{"compound": "Ia-3 Y2O3(110) on F-43m AlAs(100)", "method": "ML-r2SCAN+rVV10 with HSE06 band edges", "valence offset (film less substrate) [eV]": -3.2}